ordered Hf0.5Ti0.5S3 (space group Pm), missing titanium atom; ML-hybrid DFT (HSE06) (remark: further charges may be stable); charge-state transition level (0/-1) referenced to the VBM: 0.7 eV
AgCaS3Sc (space group P21/m), scandium-site iron; ML-hybrid DFT (HSE06) (remark: further charges may be stable); charge-state transition level (0/-1) referenced to the VBM: 0.2 eV
P10Si7Sr (space group P1), phosphorus-site carbon; ML-r²SCAN with HSE06 band edges (remark: further charges may be stable); charge-state transition level (0/-1) referenced to the VBM: 0.2 eV
ordered Mg0.5Zn0.5Be3O4 (space group P-1), magnesium-site potassium; ML-r²SCAN with HSE06 band edges (remark: further charges may be stable); charge-state transition level (0/-1) referenced to the VBM: 2.0 eV
FePS (space group P21/c), sulfur-site oxygen; ML-r²SCAN with HSE06 band edges (remark: further charges may be stable); charge-state transition level (0/-1) referenced to the VBM: 0.9 eV
Ag2SrSiTeSe3 (space group Ibam), Ag vacancy; ML-hybrid DFT (HSE06) (remark: further charges may be stable); charge-state transition level (0/-1) referenced to the VBM: 0.0 eV
Ba4In2Se5Te2 (space group P4/mbm), indium-site tin; ML-DD-RSH-CAM (remark: further charges may be stable); charge-state transition level (0/-1) referenced to the VBM: 2.0 eV
niobium trisulfide (NbS3) (space group P-1), sulfur-site arsenic; ML-hybrid DFT (HSE06) (remark: further charges may be stable); charge-state transition level (0/-1) referenced to the VBM: 0.9 eV